A fitted model's guesses for real and hypothetical materials (not simulated directly):

CoHfC in P-62m, no. 189 by ML-DFT-r2SCAN -> plasma frequency ω_p 2.03 eV
Ti12SiGe3Ir4 in P213 by ML-DFT-r2SCAN -> plasma frequency ω_p 1.63 eV
PdNi5Fe6 in Cmmm, no. 65 by ML-DFT-r2SCAN -> plasma frequency ω_p 6.40 eV
VTh3Sc in Pm-3m, no. 221 by ML-DFT-r2SCAN -> plasma frequency ω_p 3.89 eV
Ta6Al7Ga7Sn6 in P21 by ML-DFT-r2SCAN -> plasma frequency ω_p 2.79 eV
Au4Pd2Y3 in C2/m, no. 12 by ML-DFT-r2SCAN -> plasma frequency ω_p 4.22 eV
MoTi4N6 in C2/m, no. 12 by ML-DFT-r2SCAN -> unscreened plasma frequency ω_p from the r²SCAN functional 3.51 eV
PdBa2Ge in P21/m, no. 11 by ML-r²SCAN+rVV10 -> plasma frequency ω_p 1.16 eV
Ir3SnSi2 in P6/mmm, no. 191 by ML-DFT-r2SCAN -> plasma frequency ω_p 6.22 eV
La2Ba7Si3Ge15 in P4/mmm, no. 123 by ML-r²SCAN, from the Fermi surface -> ⟨ω_p⟩ 2.42 eV
FeLu5Sb2 in Pnma, no. 62 by ML-DFT-r2SCAN -> plasma frequency ω_p 1.57 eV
Pt7Ni8Co4Mn21 in P2/m, no. 10 by ML-DFT-r2SCAN -> plasma frequency ω_p 2.73 eV
Sn8InBa2 in P4/mmm, no. 123 by ML-DFT-r2SCAN -> plasma frequency ω_p 4.64 eV
U2NiS5 in C2/c, no. 15 by ML-DFT-r2SCAN -> plasma frequency ω_p 0.40 eV
Ti4Si3As5 in P-42m, no. 111 by ML-DFT-r2SCAN -> plasma frequency ω_p 3.40 eV
Al3MnTi2Ta2ScHf in R3m, no. 160 by ML-DFT-r2SCAN -> plasma frequency ω_p 2.03 eV
Cu3La8As3 in C2, no. 5 by ML-r²SCAN+rVV10 -> plasma frequency ω_p 1.51 eV
Ta2CoAu in P4mm by ML-r²SCAN, from the Fermi surface -> ⟨ω_p⟩ 3.65 eV
HfSb3Pd6 in C2/m by ML-DFT-r2SCAN -> plasma frequency ω_p 3.36 eV
Sc4CTe2N in P-3m1, no. 164 by ML-DFT-r2SCAN -> plasma frequency ω_p 2.99 eV
AmSnBi4As2 in P2/m, no. 10 by ML-r²SCAN+rVV10 -> plasma frequency ω_p 4.10 eV
Al3GaBa4 in Pmm2, no. 25 by ML-DFT-r2SCAN -> plasma frequency ω_p 2.11 eV
Ag2MnSe3 in C2/c by ML-DFT-r2SCAN -> plasma frequency ω_p 2.28 eV
Cu3V(AsO4)4 in Pm by ML-DFT-r2SCAN -> plasma frequency ω_p 0.66 eV
YMg2Al in P4/mmm by ML-DFT-r2SCAN -> plasma frequency ω_p 4.80 eV
Ga4ScSr in P6/mmm, no. 191 by ML-DFT-r2SCAN -> plasma frequency ω_p 3.72 eV
Ac3HfN4 in Cmmm, no. 65 by ML-DFT-r2SCAN -> plasma frequency ω_p 3.63 eV
Au4InBa2Sb3 in P-4m2, no. 115 by ML-DFT-r2SCAN -> plasma frequency ω_p 3.71 eV
Mn3In8Ir in I4/mmm by ML-r²SCAN, from the Fermi surface -> ⟨ω_p⟩ 3.85 eV
BaHf3N in Cmcm, no. 63 by ML-DFT-r2SCAN -> unscreened plasma frequency ω_p from the r²SCAN functional 2.69 eV
Ni6MnMo in P4/mmm, no. 123 by ML-DFT-r2SCAN -> plasma frequency ω_p 2.50 eV
Au6Ag4Cu2Mg5Ca15 in Amm2, no. 38 by ML-DFT-r2SCAN -> plasma frequency ω_p 3.35 eV